Values estimated by a neural network for known or invented materials (not calculations):

We ran ML-DFT-r2SCAN on trigonal Zr₂SnO₆ (P321) and found that its predicted band gap E_g is 4.14 eV.